- monoclinic AgGeV2O7 [C2, #5]: ML-HSE06 predicted band gap Eg 2.0 eV
- triclinic SrBa(CrO4)2 [P-1, #2], (102) face: ML-r2SCAN valence band maximum below the vacuum level 7.3 eV
- K2HgZrSeS3 [P1]: ML-HSE06 predicted band gap Eg 2.9 eV
- hexagonal Li5PS [P63/mmc, #194]: ML-r2SCAN bulk modulus B0 41 GPa
- tetragonal Li2Sm2Mn3Ge8 (lithium samarium manganese germanide) [P4/mmm, #123]: ML-PBEsol resistivity ρ at 300 K 88 μΩ·cm
- AlAs1−xPx (x = 0.1875)/In0.3125Al0.3125Ga0.375P, strained to GaAs0.3125P0.6875 (001): ML-HSE06 with spin–orbit coupling (remark: this method failed a lab check) barrier height for holes going from AlAs0.8125P0.1875 to In0.3125Al0.3125Ga0.375P 0.1 eV
- amorphous W0.63Fe0.02C0.35 (density 1.470 g/cm³): ML-r²SCAN+rVV10 (remark: a learned potential made the glass) formation energy 0.3 eV atom⁻¹
- orthorhombic Ba2ZnSb2(110)/trigonal GaPO4(0001) junction: ML-r²SCAN+rVV10 with HSE06 band edges barrier height for holes going from Ba2ZnSb2 to GaPO4 4.6 eV
- tetragonal CdAlSn2P4 (cadmium aluminum tin phosphide) [I-42m, #121]: ML-r²SCAN+rVV10 predicted band gap Eg 0.0 eV
- tetragonal KHo4Te4Pb4 [I41/amd, #141], (110) face: ML-r²SCAN+rVV10 work function 3.4 eV
- rhombohedral strontium metagermanate [R3c, #161], Nd-for-Sr substitution, in the growth limit that most favours this defect: ML-r²SCAN with HSE06 band edges (remark: further charges may be stable) midgap formation energy -1.2 eV
- monoclinic K2Y2UTe6 (potassium yttrium uranium telluride) [C2/m, #12]: ML-r²SCAN+rVV10 electron effective mass m* 8 m_e
- monoclinic CaMgPuO6 (calcium magnesium plutonium oxide) [C2/c, #15]: ML-r²SCAN+U mh 8 m_e
- triclinic Na2RaBiH (sodium radium bismuth hydride) [P-1, #2]: ML-r2SCAN mh 0.8 m_e
- cubic Fe3La3Ge4 (iron lanthanum germanide) [Im-3m, #229]: ML-r2SCAN predicted band gap Eg 0.0 eV
- orthorhombic IrSiBi [Pmn21, #31], (110) face: ML-r2SCAN γ_surf 0.8 J/m²
- rhombohedral Pd5Ge4 (palladium germanide) [R-3, #148], (10-10) face: ML-r2SCAN γ_surf 1.0 J/m²
- Hf3Zr2Cr6Mo9 [Immm]: ML-PBEsol with spin–orbit coupling resistivity ρ at 300 K 53 μΩ·cm
- monoclinic Sr2BiFeO6 (strontium bismuth iron oxide) [C2/m, #12], (100) face: ML-r2SCAN valence band maximum below the vacuum level 5.1 eV
- amorphous Ge0.22Te0.08Se0.7: ML-r²SCAN+D3 (remark: a learned potential made the glass) predicted electronic gap not counting tail states 1.7 eV
- trigonal ScInSnI6 (scandium indium tin iodide) [P312, #149]: ML-r²SCAN+rVV10 formation enthalpy -0.9 eV atom⁻¹
- CuZn(110) on Li2O(110) (antifluorite structure): ML-r²SCAN+rVV10 (remark: this method failed a lab check) ideal work of separation (W_sep) 1.0 J/m²
- orthorhombic intermetallic BaLaMg6 [Amm2, #38]: ML-r2SCAN formation enthalpy 0.0 eV atom⁻¹
- trigonal Nb3SBr7 [P3m1, #156], Te-for-Br substitution: ML-HSE06 (remark: further charges may be stable) trap level Et − Ev (0/−1) 1.0 eV
- molybdenum, dilute-limit Si incorporation: ML-r2SCAN solution energy E_sol (elemental solute reference) -0.5 eV
- TiCr2 on SiGe(110): ML-r²SCAN with HSE06 band edges (remark: this method failed a lab check) Schottky barrier Φn 0.6 eV
- rhombohedral Ge5Te6 [R-3m, #166], (0001) face: ML-r2SCAN meta-GGA (r2SCAN) adsorption energy for *H 0.6 eV
- P63/mmc BN(0001) on P4/nmm WO3(001): ML-r²SCAN+rVV10 with HSE06 band edges barrier height for holes going from BN to WO3 1.4 eV
- tetragonal Sr2PtO4 (strontium platinum oxide) [I41/acd, #142], (001) face, from the bulk band edges: ML-r²SCAN+U valence band maximum below the vacuum level 3.2 eV
- hexagonal elemental ruthenium [P63/mmc, #194], dilute-limit Ag incorporation: ML-r2SCAN solution energy E_sol (elemental solute reference) 2.0 eV
- trigonal CuScS2 (copper scandium sulfide) [P3m1, #156], Zr-for-Sc substitution: ML-DD-RSH-CAM (remark: further charges may be stable) trap level Et − Ev (+1/0) 1.8 eV
- crystalline WAlC2 on a-Al2O3, with 7 interfacial O atoms per nm²: ML-r2SCAN (remark: a learned potential made the glass; this method failed a lab check) Φm,eff 4.5 eV